Estimated by a model fitted to DFT

| Crystal | Space group | System | Theory | Remark | (5-/6-) CTL above the VBM [eV] |
|---|---|---|---|---|---|
| monoclinic HfO2 | #14 | beryllium–vacancy defect pair (Be_{Hf}–Va_{Hf}) | ML-estimated HSE06 | shallow levels aren't counted | 2.85 |